Compound & Space group & Method & Poisson ratio \\
\hline
SrCaPd2P2 & P-3m1 & ML-r2SCAN & 0.306 \\
Ag3Eu4Ge & No. 25 & ML-r2SCAN & 0.302 \\